Surrogate-model predictions

| Formula | Symmetry | System | Method | Remark | Result |
|---|---|---|---|---|---|
| c-In2O3 | - | N occupying one O site and one Nb atom in place of a host In atom side by side | ML-HSE06 | shallow levels aren't counted | (+3/+1) level measured from the valence band maximum 0.95 eV |
| alpha-Al2O3 | R-3c | Na_Al-Zn_Al pair | estimated HSE06 | shallow levels aren't counted | ε(+1/0) measured down from the conduction band edge 7.46 eV |
| o-HfO2 | Pca21 | vacant Hf site paired with a vacant Hf site | estimated HSE06 | - | binding energy for v_Hf(-4) + v_Hf(-4) → v_Hf–v_Hf(-8) -1.44 eV |
| molybdenite (MoS2) | P63/mmc | C on the Mo site beside substitutional Be on the Mo sublattice | estimated HSE06 | shallow levels aren't counted | transition level below conduction band (0/-1) 1.03 eV |